Estimated by a model fitted to DFT

Task: estimate the surrogate r2SCAN+rVV10 result for Ga4GeO8(20-1) on a Ba2PCl(01-12) substrate.
Answer: interfacial work of separation 0.79 J/m^2

Q: What does surrogate r2SCAN+rVV10 give for CuPd(110) bonded to yttrium oxyfluoride (0001) (rhombohedral oxyfluoride type) (remark: this method failed a lab check: a work of adhesion's change between two substrates)?
A: The interfacial work of separation is 0.54 J/m^2.

Q: What does surrogate r2SCAN+rVV10 give for lithium(110) bonded to yttrium hexaboride (111) (calcium hexaboride type) (remark: this method has passed no lab check, and failed one on pairs that react)?
A: The interfacial work of separation is 1.45 J/m^2.

Q: What does surrogate r2SCAN+rVV10 give for molybdenum mononitride (10-10) on a tantalum(110) substrate?
A: The interfacial work of separation is 5.37 J/m^2.

Task: estimate the surrogate r2SCAN+rVV10 result for VIr3(100) on a tantalum arsenide (001) substrate.
Answer: interfacial work of separation 5.84 J/m^2

Task: estimate the surrogate r2SCAN+rVV10 result for zirconium(0001) on a BaAg5(10-10) substrate.
Answer: interfacial work of separation 2.45 J/m^2

Task: estimate the surrogate r2SCAN+rVV10 result for CuAu3(111) on a Ti3Ge(101) substrate.
Answer: interfacial work of separation 3.38 J/m^2

Task: estimate the surrogate r2SCAN+rVV10 result for tungsten(110) bonded to Y-terminated yttrium diboride (0001) (aluminium diboride type) (remark: this method has passed no lab check, and failed one on pairs that react).
Answer: interfacial work of separation 3.33 J/m^2

Task: estimate the surrogate r2SCAN+rVV10 result for hexagonal cobalt(10-11) on a NbRu(101) substrate.
Answer: interfacial work of separation 4.98 J/m^2

Task: estimate the surrogate r2SCAN+rVV10 result for magnesium(0001) bonded to pentamolybdenum trisilicide (101) (W5Si3 type) (remark: this method has passed no lab check, and failed one on pairs that react).
Answer: interfacial work of separation 2.35 J/m^2

Task: estimate the surrogate r2SCAN+rVV10 result for zirconium diboride (10-11) on a Ta4AlC3(0001) substrate.
Answer: interfacial work of separation 4.33 J/m^2

Q: What does surrogate r2SCAN+rVV10 give for cubic lanthanum(110) on a zirconium monogermanide (010) substrate?
A: The interfacial work of separation is 2.45 J/m^2.